Estimates, from a fitted model

# ML-estimated Vickers hardness [HV]; ML-estimated θ_D [kelvin]; ML-estimated bulk modulus [gigapascals]; ML-estimated formation enthalpy [eV/at.]; ML-estimated mean atomic volume [Å³ per atom]
V3AlGe2: 659 505 149 -0.36 14.28
Cr2Dy2B3: 999 455 135 -0.46 13.54
Ta0.06V0.94C: 3186 900 288 -0.56 9.41
Y2Ag17: 208 217 92 -0.14 18.27
TlGe: 93 130 39.0 0.09 25.7
Hf7Ge8Ru4: 702 312 167 -0.77 16.86
V0.57Co0.43As2: 799 413 136 -0.34 15.80
AlHf4C2S: 623 423 175 -1.13 15.50